Properties predicted by machine learning for real and hypothetical materials (not first-principles results):

| formula | space group | case | functional | remark | result |
|---|---|---|---|---|---|
| Zr2CoPdZn | P2_1/m | - | ML-r2SCAN+D4 | - | bulk modulus K 132 GPa |
| SbO(AsO4) | P4_12_12 | - | ML-r2SCANh | - | high-frequency relative permittivity 3.11 |
| P63/mmc CuScO2(10-10) on R-3c Al2O3(0001), fit 3 | - | - | ML-r2SCAN+rVV10 with HSE06 band edges | - | valence-band offset (CuScO2 minus Al2O3) 1.82 eV |
| CaZn2Ge2 | I4/mmm | Ge and Zn on each other's sites, charge: 0 | ML-r2SCAN | - | defect formation energy E_form of a closely spaced antisite pair 0.71 eV |
| VTe2/GeS monolayer contact | - | - | ML-r2SCAN+rVV10 | - | unrelaxed work of separation W_sep 0.32 J/m^2 |
| Ti6OS5 | C2/m | - | ML-r2SCAN | - | ΔH_f -1.74 eV per atom |
| glassy Fe52Mo9Co6B33 | - | - | ML-r2SCAN | a learned potential made the glass; the modulus is about 15% above a fully relaxed glass's | tensile modulus 209 GPa |
| Sr2PBr | R-3m | - | ML-r2SCAN+rVV10 | - | shear elastic modulus 22.0 GPa |
| Cs3Cd7Cl2F15 | Cmmm | - | ML-r2SCAN | - | ΔH_f -2.50 eV per atom |
| h-YInO3(11-20) grown on tetragonal BaTiO3(110), coincidence cell 3 | - | - | ML-r2SCAN+rVV10 with HSE06 band edges | - | valence-band offset (YInO3 minus BaTiO3) -0.11 eV |
| Sb3AsPd4Pt12 | Imm2 | - | ML-r2SCAN | - | predicted energy band gap 0.00 eV |
| W2CoS2 | Immm | (112) surface | an ML model of the study of adsorption in HSE06+D4 (starting from r2SCAN's structures) | - | O adsorption energy (HSE06+D4) -0.75 eV |
| Na-doped Ir at 900 K | - | - | ML-r2SCAN | - | free energy of solute segregation to grain boundaries -0.88 eV |
| largely disordered Lu3Pd/a-ZrO2 interface | - | - | ML-r2SCAN | a learned potential made the glass | unrelaxed work of separation 5.05 J/m^2 |
| CsK4NaPuPbCl12 | Pmma | - | ML-r2SCAN+U+rVV10 | - | predicted energy band gap 1.10 eV |
| InBP2 | I-42d | (100) surface | ML-r2SCAN | - | E_vac − E_VBM 5.36 eV |